amorphous Cu44Mg47Ni9 was studied in ML-r2SCAN meta-GGA (remark: a learned potential made the glass; the modulus is about 15% above a fully relaxed glass's), where its Young's modulus equals 65 GPa.

amorphous silicon aluminum titanium oxide (Si$_{0.83}$Al$_{0.14}$Ti$_{0.03}$O$_{1.93}$) was studied in ML-r2SCAN+rVV10 (remark: a learned potential made the glass), where its Young's modulus equals 69 GPa.

Within ML-r2SCAN+rVV10, amorphous Se80Zr20 oxide (remark: a learned potential made the glass) is found to have a Young's modulus of 45 GPa.

Within ML-r2SCAN+rVV10, amorphous Se-Sb-As (29 at.% Sb and 10 at.% As, balance Se) (remark: a learned potential made the glass) is found to have a Young's modulus of 18 GPa.

amorphous Ta-Ni-B (17 at.% Ni and 8 at.% B, balance Ta) was studied in ML-r2SCAN meta-GGA (remark: a learned potential made the glass; the modulus is about 15% above a fully relaxed glass's), where its Young's modulus equals 154 GPa.

Within ML-r2SCAN meta-GGA, amorphous Si-B-Fe (26 at.% B and 16 at.% Fe, balance Si) (remark: a learned potential made the glass; the modulus is about 15% above a fully relaxed glass's) is found to have a Young's modulus of 130 GPa.

Within ML-r2SCAN+rVV10, amorphous Se-Sr-Sb (17 at.% Sr and 17 at.% Sb, balance Se) (remark: a learned potential made the glass) is found to have a Young's modulus of 23 GPa.

Within ML-r2SCAN meta-GGA, amorphous Co-B-Nb (18 at.% B and 7 at.% Nb, balance Co) (remark: a learned potential made the glass; the modulus is about 15% above a fully relaxed glass's) is found to have a Young's modulus of 177 GPa.

Within ML-r2SCAN meta-GGA, amorphous Ni-B-Hf (24 at.% B and 5 at.% Hf, balance Ni) (remark: a learned potential made the glass; the modulus is about 15% above a fully relaxed glass's) is found to have a Young's modulus of 144 GPa.

amorphous niobium gallium zirconium oxide (Ga/(Nb+Ga+Zr) = 0.16, Zr/(Nb+Ga+Zr) = 0.13) was studied in ML-r2SCAN+rVV10 (remark: a learned potential made the glass), where its Young's modulus equals 76 GPa.

amorphous SiLaON (26.5 at.% Si, 15.6 at.% La, 20.8 at.% O and 37.1 at.% N) was studied in ML-r2SCAN+rVV10 (remark: a learned potential made the glass), where its Young's modulus equals 120 GPa.

Within ML-r2SCAN+rVV10, amorphous Si53Al39Ca8 oxide (remark: a learned potential made the glass) is found to have a Young's modulus of 82 GPa.